These calculated values have been blurred a little, so none is exact

When Al on Zr's site next to C on O's site in m-ZrO2 is calculated with approximate HSE06, the ε(+3/+2) − E_V is 2.62 eV.